Estimates only: a machine-learned model predicted what each named method would give, and no value below is a calculation or measurement. Some random noise has been added.

In ML-predicted r2SCAN, the minimum segregation energy (interface minus semiconductor interior, at the most favourable site) associated with interstitial N at an interface site in the Y2C/Si(001) stack (remark: an idealized interface) is about -3.7 eV.
Using ML-predicted r2SCAN, we find that the relaxed separation energy per unit area for Ru(0001)/LaAlO3(10-10) (rhombohedral perovskite structure) with 12.9 O atoms per square nanometre between film and substrate (remark: not checked against measurements) is about 0.8 J/m².
For the trap binding energy (last interstitial only, all species neutral, positive if trapped) of the S_i defect bound to the vacancy-dopant cluster Sn2V in Ge (Fd-3m), ML-predicted HSE06 yields 2.8 eV.
Question: For RuAl(110) on LaScO3(001) (orthorhombic perovskite structure) with an amount of Cl equivalent to 0.62 ML where the two meet (remark: this method failed a lab check: a work of adhesion's change between two substrates), what is the work of separation in ML-predicted r2SCAN+rVV10? Answer: 0.91 J/m².
The pair binding strength (energy by which the neutral pair lies below its separate neutral constituents) for a defect pair in wurtzite GaN with a single O interstitial next to Y at a site normally held by Ga, according to ML-predicted HSE06, is 1.0 eV.
The short answer is that the ML-predicted r2SCAN relaxed work of separation (impurity left on the energetically preferred surface) for the Pt(111)-on-O-ended PtCoO2(0001) (delafossite structure) interface carrying B impurities at 6.3e14 cm⁻² (remark: not checked against measurements) is 2.6 J/m².
Estimated relaxed work of separation (impurity left on the energetically preferred surface) for RuAl(110)/Y-ended YB2(11-21) (aluminium diboride structure) with 13.2 atoms of H per square nanometre between film and substrate (remark: not checked against measurements) (ML-predicted r2SCAN): 1.87 J/m².
In the ML-predicted r2SCAN description of Pd(001) deposited over a sheet density of 1.1e15 Cl atoms per cm² on O-ended PtCoO2(0001) (delafossite structure) (remark: not checked against measurements), the separation energy per unit area (after relaxation, impurity kept on the side that minimizes the energy) is 0.06 J/m².
Modelling one Te atom in place of a host Si atom adjacent to an extra Cu atom between lattice sites in silicon with ML-predicted HSE06, one finds that the binding energy (drop in energy from two distant neutral defects to one neutral pair) is 0.08 eV.
For a system consisting of a single Te atom replacing Ge at the interface that Ge(110) forms with NbGe2 (CrSi2 type) (remark: an idealized interface), the ML-predicted r2SCAN segregation energy (negative when the best interface site is more stable than a site inside the semiconductor) is -2.4 eV.
Checked the ML-predicted r2SCAN interface segregation energy for the amorphous Lu2O3/Ge(001) heterointerface hosting Ga occupying one Ge site (remark: an idealized interface; a learned potential made the glass) and got -0.46 eV.
